Sc6HfTa2P6N3 [C2/m] by ML-r2SCAN => predicted band gap 0.00 eV
In4Sn5PdPt [C2/m] by ML-r2SCAN => predicted band gap 0.00 eV
BiSe4S [R3m] by ML-r2SCAN => predicted band gap 0.00 eV
Zr8Zn4AuS [C2/m] by ML-r2SCAN => predicted band gap 0.00 eV
Gd4Sn2S [I-42d] by ML-r2SCAN+rVV10 => predicted band gap 0.00 eV
Ga2BiTe [I4_1/amd] by ML-r2SCAN+rVV10 => predicted band gap 0.00 eV
CrIn2SbSe3S3 [P2_12_12_1] by ML-r2SCAN+rVV10 => predicted band gap 1.20 eV
La4GeS4 [C2/m] by ML-r2SCAN+rVV10 => predicted band gap 0.09 eV